Properties predicted by machine learning for materials that may not exist.

At the ML-r²SCAN with HSE06 band edges level, Cl substituting for O (Cl_O) in Ca4LaO(BO3)3 in Cm (remark: further charges may be stable) shows a donor level (1+/0) above Ev of 5.02 eV.
According to ML-r²SCAN+rVV10 with HSE06 band edges, F substituting for Se (F_Se) in CdInPSe in R3m (remark: further charges may be stable) has a donor level (1+/0) above Ev of 1.31 eV.